Values estimated by a neural network for possibly hypothetical materials (not simulated directly):

| crystal | symmetry | system | functional | surface energy [J/m²] |
|---|---|---|---|---|
| Rb2AuY | Pna21 | (010) surface | ML-r²SCAN | 0.13 |